## Sc2Pt2In3Ga in Cm, (11-1) surface
ML-r2SCAN meta-GGA results
surface energy γ: 1.20 J/m^2